Machine-learning estimates, not calculations

| compound | functional | remark | work of separation [J/m²] |
|---|---|---|---|
| cubic Laves phase MgCu2(100)/hexagonal Tb(10-10) interface | ML-estimated r2SCAN+rVV10 | - | 2.7 |
| ZrN(110)–Pb(001) interface | ML-estimated r2SCAN+rVV10 | this method has passed no lab check, and failed one on pairs that react | 1.8 |